Crystal & Space group & Case & Functional & Work function Φ [eV] \\
\hline
Sc-Ir-Ga compound Sc$_3$IrGa$_5$ & P$\bar{6}$2m & (10$\bar{1}$0)-oriented surface & ML-r²SCAN+rVV10 & 3.8 \\
(011) ordered In$_2$Se$_{2.5}$S$_{0.5}$ surface & Imma & - & ML-r²SCAN+rVV10 & 5.8 \\